{"formula": "AuBiScLa3", "sg": "Cmcm", "case": "(0 1 0) face", "xc": "ML-r2SCAN", "energy of adsorption of OH (r²SCAN meta-GGA) [eV]": -2.4}